Nb2Tc3Al (space group P4/mmm) was studied in ML-r2SCAN, where its bulk modulus equals 234 GPa.

a LiCl(100)/ZnGa2O4(100) stack was studied in ML-r2SCAN+rVV10 (remark: this method failed a lab check), where its work of separation equals 0.85 J/m².

Within ML-r2SCAN, VNi2Ga on ZnO(10-10) is found to have an interface energy of 0.95 J/m².

O-site Te in triclinic CaSi2O5 was studied in ML-r2SCAN with HSE06 band edges (remark: further charges may be stable), where its transition level above valence band (0/-1) equals 5.44 eV.

Within ML-r2SCAN, FeRh2Pt (space group I-4m2) is found to have a phonon-limited resistivity at 300 K of 22.1 μΩ cm.

Within ML-r2SCAN, Hf2RuBe(110) (space group P4/mmm) is found to have a work function of 4.32 eV.

Within ML-r2SCAN, Mg4Cd3Se2S5 (space group P-1) (temperature: 300) is found to have a mean lattice thermal conductivity with one isotope of each element at 300 K by the Boltzmann equation in r2SCAN of 3.6 W/(m K).

Th5CdAs2Se2 (space group R-3m) was studied in ML-r2SCAN+rVV10, where its shear modulus equals 36.4 GPa.

NaAg4Hg7In4Te16 (space group I-4) was studied in ML-HSEsol, where its estimated band gap equals 0.00 eV.

ML SnO on a Mg(10-10) electrode was studied in ML-r2SCAN+rVV10 with HSE06 band edges (remark: this method failed a lab check), where its electron barrier equals 1.48 eV.

OCaMg2Ru (space group P4/mmm) was studied in ML-r2SCAN, where its shear modulus equals 55 GPa.

a V3Pd contact on O-terminated diamond(001) was studied in ML-r2SCAN with HSE06 band edges (remark: this method failed a lab check), where its electron barrier equals 2.78 eV.

MgAl2SnAs4(102) (space group I-42m) was studied in ML-r2SCAN+rVV10, where its ionization energy equals 5.42 eV.

amorphous 51.2TiO2–25Ta2O5–23.8HfO2 (mol%) was studied in ML-r2SCAN+rVV10 (remark: a learned potential made the glass), where its formation energy equals -3.25 eV/atom.

Within ML-r2SCAN, RbH2PO4·H2O(10-1) (space group P2_1/c) is found to have an ionization energy of 6.69 eV.

Within ML-r2SCAN, In and Y on each other's sites in La6YIn22Pd8 (space group P-3m1) (charge: 0) is found to have an energy to exchange two nearby atoms of 1.25 eV.